A fitted model's guesses for real and hypothetical materials (not first-principles results):

We ran ML-r²SCAN on the (Hf_Cu + Cu_Hf) defect complex in orthorhombic Cu₁₀HfSc (Pmmm, no. 47) (charge: 0) and found that its antisite pair formation energy (nearby sites) is 1.74 eV.
When Cmcm ZrSi₂(010) on I4̄2d CuInS₂(110) is calculated with ML-r²SCAN+rVV10 (remark: this method failed a lab check), the interfacial work of separation is 1.95 J m-2.
We ran ML-r²SCAN on hexagonal NiTbB (P6̄2m, no. 189) and found that its ρ(300 K) is 60 μΩ-cm.
When the (111̄) surface plane of monoclinic RbLaN₄H₈ (C2/c, no. 15) (from the bulk band edges) is calculated with ML-HSE, the E_vac − E_VBM is 4.78 eV.
We ran ML-GGA-PBEsol on the (061) surface of Na3HgBiO (Cmcm) and found that its E_surf is 0.32 J m-2.
We ran ML-HSE on a chlorine-on-sulfur substitution (Cl_S) in monoclinic C₂S₇ (P2₁/c, no. 14) (remark: further charges may be stable) and found that its transition level ε(1+/0) measured from the VBM is 0.79 eV.
We ran ML-r²SCAN+rVV10 on Zr2CSe2O10 (P1) and found that its conduction-band effective mass is 4.1 m0.
We ran ML-HSE06 with spin–orbit coupling on the Ga₀.₉₃₇₅In₀.₀₆₂₅P–Ga₀.₈₇₅Al₀.₁₂₅P heterointerface grown on GaAs(001) (remark: this method failed a lab check) and found that its valence band offset Ev(In₀.₀₆₂₅Ga₀.₉₃₇₅P) − Ev(Al₀.₁₂₅Ga₀.₈₇₅P) is 0.05 eV.
When a film of Zr₃Si₂ on ZnO(0001) is calculated with ML-r²SCAN with HSE06 band edges (remark: this method failed a lab check), the Ec − EF at the interface is -0.69 eV.
We ran ML-r²SCAN+D3 on amorphous Si₆Ge₈Te₇₅Se₁₁ (remark: a learned potential made the glass) and found that its ΔE_form is 0.04 eV atom⁻¹.
We ran ML-HSE06+D3 on cubic ZnY₂S₄ (Fd3̄m, no. 227) (remark: without LO-TO splitting) and found that its highest Γ-point phonon frequency is 351 1/cm.
We ran ML-r²SCAN on cubic Ir₃SnB (Pm3̄m, no. 221) and found that its ρ(300 K) is 40.5 μΩ-cm.